Machine-learning estimates, not calculations

monoclinic V₂Se₉(110) on an ilmenite-type CaSnO₃(01-12) substrate | ML-predicted r²SCAN+rVV10 | interface separation energy: 0.8 J m⁻²
hexagonal MnBi(10-10) on a cubic AlSb(100) substrate | ML-predicted r²SCAN+rVV10 (remark: this method failed a lab check: work of separation) | interface separation energy: 1.2 J m⁻²
Fm-3m TaN(100) on P-31m CdAs2O6(10-10) | ML-predicted r²SCAN+rVV10 (remark: this method failed a lab check: work of separation) | interface separation energy: 3.6 J m⁻²
orthorhombic ZrGeTe₄(010) on a stannite Ag₂ZnSnS₄(001) substrate | ML-predicted r²SCAN+rVV10 | interface separation energy: 0.3 J m⁻²